According to ML-r²SCAN+rVV10, C22H16Se [P-1, triclinic] has an estimated bandgap of 2.41 eV.

At the ML-r²SCAN level, non-crystalline Al0.74Ta0.26O1.28N0.32 (remark: a learned potential made the glass) shows a static k value of 12.1.

According to ML-r²SCAN, ZrNi2Si [P63/mmc, hexagonal] has an estimated bandgap of 0.00 eV.

At the ML-r²SCAN+U level, TiCuNa2O4 [C2/c, monoclinic] shows a G-modulus of 66 GPa.

According to ML-r²SCANh, Sr3SnO [I41/acd] has a high-frequency dielectric constant of 11.3.

At the ML-r²SCAN+rVV10 level, P-3m1 HfTe2(0001) on P-3m1 Sb2Te(0001), fit 2 (remark: this method failed a lab check) shows a work of separation per unit area of 0.30 J m⁻².

According to ML-r²SCAN+rVV10, a CdZnTe2(100) [zincblende (110)]/TiCoSb(110) stack (remark: this method failed a lab check) has a work of separation per unit area of 1.75 J m⁻².

According to ML-r²SCAN, La2O6Se [C2/c, monoclinic] (300 K) has a κ_L (isotopically pure) of 3.6 W m⁻¹ K⁻¹.

At the ML-r²SCAN+rVV10 level, Ag(111) on a CaTiO3(100) (orthorhombic perovskite type) substrate (remark: this method failed a lab check) shows an interface separation energy of 0.71 J m⁻².

At the ML-r²SCAN level, the (010) surface of CdCu2SiTeS3 [Cm, monoclinic] (from the bulk band edges) shows an ionisation energy of 5.44 eV.

At the ML-r²SCAN+rVV10 level, amorphous As23S77 (remark: a learned potential made the glass) shows a per-atom formation energy of 0.02 eV atom⁻¹.

According to ML-r²SCAN, SnLaBa [I4/mmm, tetragonal] has a Drude plasma frequency of 1.57 eV.

At the ML-r²SCAN+U and HSE06 level, MnCa2F6 [P42/mnm, tetragonal] shows a static relative permittivity of 6.46.

At the ML-r²SCAN+rVV10 level, CuPd(110) on Al-ended Ti2AlN(0001) (211 MAX structure) (remark: this method failed a lab check) shows an interface separation energy of 3.97 J m⁻².

At the ML-HSE level, BaSbSe2F [P21, monoclinic] shows an estimated bandgap of 1.74 eV.

At the ML-r²SCAN+rVV10 with HSE06 band edges level, S on Se's site in Cd2SSe [P-4m2] (in the growth that favours it most) (remark: further charges may be stable) shows a defect formation energy with E_F halfway between the VBM and CBM of -0.03 eV.

According to ML-r²SCAN, amorphous Si80Ti15Ta5 oxide (remark: a learned potential made the glass) has an estimated bandgap with tail states of 3.83 eV.

At the ML-r²SCAN level, LuCdNaF6 [P3, trigonal] shows an optical dielectric constant calculated with r2SCAN of 2.44.

At the ML-r²SCAN+rVV10 level, amorphous Te60Zr40 oxide (remark: a learned potential made the glass) shows an E-modulus of 59 GPa.

According to ML-r²SCANh, Al2Mg2CaN4 [Cm, monoclinic] (remark: without LO-TO splitting) has a highest-frequency Γ mode without LO–TO splitting of 801 1/cm.

According to ML-r²SCAN+rVV10 with HSE06 band edges, a TaN(11-20) (P-6m2) contact to CsF(100) (remark: this method failed a lab check) has a Schottky barrier to the conduction band of 0.60 eV.

According to ML-r²SCAN+U, Ba6Ca4Mg2Ga2OsTa2W3O30 [P3m1] (remark: without LO-TO splitting) has a highest-frequency Γ mode without LO–TO splitting of 854 1/cm.

According to ML-r²SCAN+rVV10, a tetragonal MoO2(001)/rhombohedral Al2O3(0001) stack (remark: this method failed a lab check) has a work of separation per unit area of 2.19 J m⁻².

At the ML-r²SCAN with HSE06 band edges level, a N dopant on an O site (N_O) in Cd2SO6H2 [C2/c, monoclinic] (at the chemical potential limit most favorable to the defect) (remark: further charges may be stable) shows a defect formation energy with E_F halfway between the VBM and CBM of 3.56 eV.